Estimates for ideal, clean interfaces

Calculations on NaCl(100) (Fm-3m) covered by Mo3Te4(11-20) (R-3) with surrogate r2SCAN+rVV10 (remark: this method failed a lab check: work of separation) yield an ideal work of separation (W_sep) of 0.16 J/m^2.
Calculations on I4/mcm W5Si3(100) on I41md NbP(001) with surrogate r2SCAN+rVV10 yield an ideal work of separation (W_sep) of 4.05 J/m^2.
With surrogate r2SCAN+rVV10, we obtain for Rb2TeCl6(111) (Fm-3m) covered by YSi2(11-20) (P6/mmm) (remark: this method failed a lab check: work of separation) an ideal work of separation (W_sep) of 0.59 J/m^2.
With surrogate r2SCAN+rVV10, we obtain for Nb4N5(100) (I4/m) covered by Ti2GaC(0001) (P63/mmc) an ideal work of separation (W_sep) of 4.18 J/m^2.